# Neural-network predictions for known or invented materials (not calculations)

| crystal | space group | method | formation energy [eV per atom] |
|---|---|---|---|
| Sr2CaCu3O6 | P21 | ML-DFT (r2SCAN) | -1.91 |
| In₂Ba₈Si | C2/m | ML-DFT (PBEsol) | -0.28 |
| Li23PdSe12 | P-4m2 | ML-DFT (r2SCAN) | -1.32 |
| Sc₁₃TlTe₂₀ | C2/m | ML-r2SCAN+rVV10 | -1.38 |